Estimates, from a fitted model

ML-estimated band gap [eV]:
BaB2GeSe6 2.25
Cd0.7Zn0.3Se 1.92
Mg2RbInO4 4.11
HfNa2O6Te 3.63
BiCuOS0.48Se0.52 0.93
Ag2InLuTe4 0.98
Bi2ClFO2 3.42
GaNd3S6 2.51
BPSe4 2.18
BaGeN2 3.27
Mg3Sb0.76Bi1.24 0.17
MnFe0.04Zn1.96S4 1.90
CsYGeS4 3.26
DyKO6W2 0.90
Zn0.91Hg0.09Se 2.04
LaScSe3 1.33